# Machine-learning estimates for materials that may not exist

When Ir3Bi deposited on a-HfSiO4 is calculated with ML-r²SCAN (remark: a learned potential made the glass; this method failed a lab check), the effective work function is 4.6 eV.
When the V_Cd defect in SrCd2Sb2 (space group P-3m1, trigonal) is calculated with ML-r2SCAN+rVV10 with HSE06 band edges (remark: further charges may be stable), the ε(0/-) − Ev is 0.0 eV.
We ran ML-r²SCAN on the (21-31) surface of Sr17V6Se32 (space group R-3m) and found that its surface formation energy is 0.4 J/m².
When the La_Sr defect in SrCa5Te6 (space group C2/m, monoclinic) is calculated with ML-HSE06 (remark: further charges may be stable), the ε(+/0) − Ev is 2.3 eV.
We ran ML-r²SCAN on AlSb(110) contacted by Ta3B4 and found that its interface energy is 1.5 J/m².
We ran ML-HSE06 on the (001) surface of CrAsO4 (space group Pnma) (from the bulk band edges) and found that its ionization potential (IP) is 8.2 eV.
When a Cu3Ge(001)/cubic GeTe(100) stack is calculated with ML-r2SCAN+rVV10 with HSE06 band edges (remark: this method failed a lab check), the electron Schottky barrier is 0.4 eV.
When YIrSn(100) surface (space group Pnma, orthorhombic) is calculated with ML-r²SCAN, the surface formation energy is 1.4 J/m².
When La-Ta-Ti-O glass (cation ratio La:Ta:Ti = 44:29:27) is calculated with ML-r2SCAN+rVV10 (remark: a learned potential made the glass), the density is 6.3 g/cm³.
We ran ML-HSE06+D3 on ScSbS3 (space group Pnma) and found that its ε_inf is 7.8.
When the V–Mg antisite pair in MgV2S4 (space group I4_122, tetragonal) (charge: 0) is calculated with ML-r2SCAN+rVV10, the antisite pair formation energy (nearby sites) is 0.9 eV.
We ran ML-r2SCAN+rVV10 on the V_Se^0 defect in Y2GeSe4 (space group R-3m, rhombohedral) (Se-rich chemical potentials) and found that its energy of formation is 3.5 eV.
When GaP/AlAs on GaAs(001) is calculated with ML-HSE06 with spin–orbit coupling (remark: this method failed a lab check), the conduction band offset Ec(second layer) − Ec(first layer) is 0.1 eV.
We ran ML-r²SCAN on C8H7NO4 (space group P2_1/c, monoclinic) and found that its average linear thermal expansivity at room temperature is 21 ppm/°C.
When SiNbTe6(10-1) surface (space group C2/m, monoclinic) is calculated with ML-r2SCAN+D4, the surface formation energy is 0.2 J/m².
We ran ML-r²SCAN on VCoAu(112) surface (space group P4/nmm, tetragonal) and found that its vacuum work function is 4.3 eV.